formula; symmetry; system; functional; remark; result
F4 Pd1; #14; -; ML-HSE06; -; estimated band gap Eg 2.88 eV
Cs8Li8Pb15AuI48; P1; -; ML-r2SCAN+rVV10; -; E_form -1.04 eV/atom
amorphous 54PbO–46GeO2 (mol%); -; -; ML-r2SCAN+rVV10; a learned potential made the glass; volumetric mass density 6.70 g cm⁻³
Ag1 In5 Mg6; #65; -; ML-r²SCAN; -; E_form -0.13 eV/atom
LaMgSiO4F; C2/c; (111) surface; ML-r2SCAN+rVV10; -; surface energy per unit area 1.26 J/m²
amorphous (In2O3)0.242(SnO2)0.398(TeO2)0.236(GeO2)0.124; -; -; ML-r2SCAN+rVV10; a learned potential made the glass; volumetric mass density 6.24 g cm⁻³
YIr2 in contact with Cd2SeTe(001); -; -; ML-r²SCAN; -; areal energy density of the interface 0.20 J/m²
scandium monoselenide in contact with germanium(110); -; -; ML-r2SCAN with HSE06 band edges; this method failed a lab check; Schottky barrier height for electrons 0.70 eV
amorphous (Ta2O5)0.316(PbO)0.474(GeO2)0.211; -; -; ML-r2SCAN with HSE06's shift; "a learned potential made the glass; this method failed a lab check"; estimated Tauc band gap 4.22 eV
Mo in Ti at 750 K; -; -; ML-r²SCAN; -; grain-boundary segregation free energy ΔG_seg -0.41 eV
CaAu2SnGe; P4/m; -; ML-r²SCAN; -; E_form -0.45 eV/atom
hexagonal CaIn2P2(0001)/hexagonal potassium arsenide (0001); -; -; ML-r2SCAN+rVV10; this method failed a lab check; work per unit area to separate the interface into two free surfaces 0.85 J/m²